Surrogate-model predictions

[surrogate r2SCAN+rVV10] Ti₂GaN(0001) covered by AcH₂(111): ideal work of separation (W_sep) = 2.29 J/m²